* NbTb₃B₇ [Cmcm]: ML-DFT (r2SCAN) average interband ε₂ between 800 and 2500 nm 25.0
* Sn₂Bi₂O₇ [Fd3̄m]: ML-DFT (r2SCAN) predicted hydrostatic deformation potential of the lowest direct gap (dE/d ln V) -2.16 eV
* In₆Te₅S₁₀ [P6₅22]: ML-r2SCAN+rVV10 and r2SCAN largest squared electromechanical coupling coefficient for thickness vibration 1.10 %
* Cr₃Mo₂Zr₄ [P3̄m1]: ML-DFT (r2SCAN) spectral position of the reflectivity minimum 440 nm